{"compound": "Hf(0001)/scheelite-type PbWO4(001) stack", "method": "ML-r2SCAN+rVV10 with HSE06 band edges", "n-type Schottky barrier height [eV]": 1.1}
{"compound": "amorphous HfO2 with a crystalline Zn overlayer", "method": "ML-r2SCAN", "remark": "a learned potential made the glass", "unrelaxed work of separation [J m-2]": 0.6}
{"compound": "ScTa5C5", "space_group": "Cm, monoclinic", "method": "ML-r2SCAN, quasi-harmonic to first order", "r²SCAN orientation-averaged coefficient of linear thermal expansion at room temperature [ppm/°C]": 5}
{"compound": "Mn2(PO4)3", "space_group": "R-3", "method": "ML-r2SCAN+U", "remark": "without LO-TO splitting", "highest-frequency Γ mode without LO–TO splitting [cm⁻¹]": 1140}
{"compound": "2L-NbTe2Br2", "method": "ML-r2SCAN+rVV10", "remark": "this method failed a lab check", "work of separation W_sep [J m-2]": 0.24}
{"compound": "Ga4ScSn (110)", "space_group": "F-43m, cubic", "method": "ML-r2SCAN", "specific surface energy [J m-2]": 0.6}
{"compound": "NaMgTiTaO6", "space_group": "P21", "method": "ML-r2SCAN, quasi-harmonic to first order", "r²SCAN orientation-averaged coefficient of linear thermal expansion at room temperature [ppm/°C]": 10}
{"compound": "Sm2US5 (11-1)", "space_group": "P1, triclinic", "method": "ML-RPBE", "hydrogen adsorption energy calculated with the RPBE functional [eV]": 0.1}